Estimates, from a fitted model

# ML-estimated volume per atom [Å³]; ML-estimated thermal conductivity k [W/mK]; ML-estimated formation enthalpy per atom [eV/atom]
Rb3HoSn2O7: 17.25 1.7 -2.3
Ag3K3Al2F12: 14.50 1.1 -2.8
RbIr4O8: 12.55 5.5 -0.9
Ag(Mo3Se4)2: 20.4 1.7 -0.52
Mg(AlF4)2: 11.58 7.6 -3.9
Er2Sb5S3F33: 16.35 0.75 -2.5
NH4RuC5S5F: 15.47 2.1 -0.08
Ca7Cd5P8: 23.1 3.1 -1.0